Approximate values: calculated results with some random noise added.

Turning to ML SnSe$_{2}$ in contact with Y(0001) (remark: the sheet didn't stay whole), the approximate r2SCAN+rVV10 energy per unit area to separate the interface into unrelaxed slabs amounts to about 8.5 J/m^2.
What does approximate PBE0 give for the binding energy E$_{b}$ (energy cost of separating the pair) for V$_\text{O}^{2+}$ + H$_\text{i}^{+}$ → (V$_\text{O}$-H$_\text{i}$)$^{3+}$ of the H–vacancy complex (H$_\text{i}$–V$_\text{O}$) in beta-gallium oxide? about -0.23 eV.
For In_Si at the a-Ti$_{0.50}$Si$_{0.50}$/Si contact (plane 5, site 1, 4 Si neighbours, sample 10), the approximate HSE06+SOC ΔΦ$_{Bn}$ is about 1.0 eV.
Approximate HSE06 | P$_\text{i}$ diffusion in monoclinic hafnium oxide (singly negative) | E$_{mig}$ within the (1 0 0) plane | about 1.70 eV
Based on approximate r2SCAN, the binding energy E$_{b}$ (energy cost of separating the pair) for Si$_\text{Ga}^{+}$ + V$_\text{Ga}^{3-}$ → (Si$_\text{Ga}$-V$_\text{Ga}$)$^{2-}$ for Si on Ga's site next to a vacancy of Ga in zinc-blende GaAs (F-43m) (remark: v_Ga can rearrange into a lower defect) is estimated at 0.9 eV.
